Machine-learning estimates.

We ran ML-r²SCAN+rVV10 shifted to the HSE06 gap on C5H7N3S3 [P2_1/c, No. 14] and found that its absorption threshold for vertical transitions at α = 1 μm⁻¹ is 3.84 eV.

We ran ML-r²SCAN shifted to the HSE06 gap with spin–orbit coupling on Cs3BiCl6 [C2/c, No. 15] and found that its absorption threshold for vertical transitions at α = 1 μm⁻¹ is 3.91 eV.

We ran ML-r²SCAN+rVV10 shifted to the HSE06 gap on Tl3SbSe3 [C222_1, No. 20] and found that its absorption threshold for vertical transitions at α = 1 μm⁻¹ is 1.59 eV.

When Cs2Li2OCl2 [I4/mmm, No. 139] is calculated with ML-r²SCAN+rVV10 shifted to the HSE06 gap, the absorption threshold for vertical transitions at α = 1 μm⁻¹ is 4.56 eV.

When BaZrS3 [Pnma, No. 62] is calculated with ML-r²SCAN shifted to the HSE06 gap, the absorption threshold for vertical transitions at α = 1 μm⁻¹ is 1.93 eV.

We ran ML-r²SCAN shifted to the HSE06 gap on Ca3As2F [C2/c] and found that its absorption threshold for vertical transitions at α = 1 μm⁻¹ is 1.84 eV.

We ran ML-r²SCAN shifted to the HSE06 gap on Rb2Ce(PO4)2 [P-3m1, No. 164] and found that its absorption threshold for vertical transitions at α = 1 μm⁻¹ is 3.29 eV.

When Rb2ScO2F [Pmmn, No. 59] is calculated with ML-r²SCAN shifted to the HSE06 gap, the absorption threshold for vertical transitions at α = 1 μm⁻¹ is 5.39 eV.

We ran ML-r²SCAN+rVV10 shifted to the HSE06 gap on As12H8Ge2O7S [P2_1/c, No. 14] and found that its absorption threshold for vertical transitions at α = 1 μm⁻¹ is 3.24 eV.

We ran ML-r²SCAN+rVV10 shifted to the HSE06 gap on C6H12O2 [P-1, No. 2] and found that its absorption threshold for vertical transitions at α = 1 μm⁻¹ is 7.62 eV.

When C9H7AgBF4N7 [P21/m] is calculated with ML-r²SCAN shifted to the HSE06 gap, the absorption threshold for vertical transitions at α = 1 μm⁻¹ is 3.56 eV.

We ran ML-r²SCAN+rVV10 shifted to the HSE06 gap on Si15H15IN2O4 [Cc, No. 9] and found that its absorption threshold for vertical transitions at α = 1 μm⁻¹ is 3.43 eV.